Properties predicted by machine learning.

Ga₁₆Si₃₅P₂₅Te₂₄ glass; ML-r2SCAN (remark: a learned potential made the glass); static dielectric constant ε_0 14.8
(HfO₂)₀.₆₀₁(Bi₂O₃)₀.₁₅₆(TiO₂)₀.₂₄₃ glass; ML-r2SCAN (remark: a learned potential made the glass); static dielectric constant ε_0 23.4
Si₁₃C₁₅N₂₃H₄₉ glass (at.%, ρ = 2.217 g/cm³); ML-r2SCAN (remark: a learned potential made the glass); static dielectric constant ε_0 5.52
(ZrO₂)₀.₆₁₁(Ta₂O₅)₀.₁₁₄(GeO₂)₀.₁₉₂(Nb₂O₅)₀.₀₈₄ glass; ML-r2SCAN (remark: a learned potential made the glass); static dielectric constant ε_0 19.1
amorphous Pd87Ba13 oxide; ML-r2SCAN (remark: a learned potential made the glass); static dielectric constant ε_0 15.1
amorphous La77Zr15Hf8 oxide; ML-r2SCAN (remark: a learned potential made the glass); static dielectric constant ε_0 26.0
(SiO₂)₀.₆₄₈(B₂O₃)₀.₁₃₆(BaO)₀.₂₁₆ glass; ML-r2SCAN (remark: a learned potential made the glass); static dielectric constant ε_0 6.21
(La₂O₃)₀.₄₃₉(SiO₂)₀.₄₇₅(MgO)₀.₀₈₆ glass; ML-r2SCAN (remark: a learned potential made the glass); static dielectric constant ε_0 17.5
(ZnO)₀.₇₅(La₂O₃)₀.₂₅ glass; ML-r2SCAN (remark: a learned potential made the glass); static dielectric constant ε_0 18.9
amorphous Sn55Zn37In8 oxide; ML-r2SCAN (remark: a learned potential made the glass); static dielectric constant ε_0 14.8
(La₂O₃)₀.₄₂₉(WO₃)₀.₄₃₆(Nb₂O₅)₀.₀₇₅(ZrO₂)₀.₀₆ glass; ML-r2SCAN (remark: a learned potential made the glass); static dielectric constant ε_0 19.1
(Al₂O₃)₀.₄₀₈(SiO₂)₀.₃₈(HfO₂)₀.₂₁₁ glass; ML-r2SCAN (remark: a learned potential made the glass); static dielectric constant ε_0 8.3
Ta₄₅H₅₅ glass (ρ = 1.948 g/cm³); ML-r2SCAN (remark: a learned potential made the glass); static dielectric constant ε_0 15.5
(SiO₂)₀.₈₂₃(MgO)₀.₁₃₅(Y₂O₃)₀.₀₄₂ glass; ML-r2SCAN (remark: a learned potential made the glass); static dielectric constant ε_0 5.37
amorphous Nb62S9Se24Te5; ML-r2SCAN (remark: a learned potential made the glass); static dielectric constant ε_0 18.7
(ZrO₂)₀.₉₂(GeO₂)₀.₀₅(TeO₂)₀.₀₃ glass; ML-r2SCAN (remark: a learned potential made the glass); static dielectric constant ε_0 23.0
(CaO)₀.₇₆(ZrO₂)₀.₁₃(GeO₂)₀.₁₁ glass; ML-r2SCAN (remark: a learned potential made the glass); static dielectric constant ε_0 14.3
Hf₀.₄₆Al₀.₃₆Si₀.₁₈O₀.₇₂₈N₀.₇₂₈ glass; ML-r2SCAN (remark: a learned potential made the glass); static dielectric constant ε_0 15.7
Si₀.₉₆Al₀.₀₄O₀.₂₀₈N₁.₁₈₁ glass; ML-r2SCAN (remark: a learned potential made the glass); static dielectric constant ε_0 8.1
amorphous Mo69Y22La9 oxide; ML-r2SCAN (remark: a learned potential made the glass); static dielectric constant ε_0 14.0
Hf₀.₆Lu₀.₃₁Al₀.₀₉O₀.₇₂N₀.₇₂ glass; ML-r2SCAN (remark: a learned potential made the glass); static dielectric constant ε_0 21.2
(SiO₂)₀.₇₃₄(Ta₂O₅)₀.₁₇₁(Al₂O₃)₀.₀₆₃(K₂O)₀.₀₃₂ glass; ML-r2SCAN (remark: a learned potential made the glass); static dielectric constant ε_0 6.54
Ge₁₃Si₁₀Te₄₇Se₃₀ glass; ML-r2SCAN (remark: a learned potential made the glass); static dielectric constant ε_0 14.6
Ge₇As₁₁Sb₂₂S₆₀ glass; ML-r2SCAN (remark: a learned potential made the glass); static dielectric constant ε_0 12.9